Learned estimates of DFT results for real and hypothetical materials.

We ran ML-r2SCAN on Pd4Ta3Cu2 in C2/m, #12 and found that its interband ε2 (3 eV) is 18.9. We ran ML-r2SCAN on Ca2Au4Zn3Bi in P-4m2, #115 and found that its interband ε2 (3 eV) is 6.09. We ran ML-r2SCAN on Tm2Zr2Al4Pd3 in Pnnm, #58 and found that its interband ε2 (3 eV) is 11.1. We ran ML-r2SCAN on YCrGe4 in Pbam and found that its interband ε2 (3 eV) is 20.8.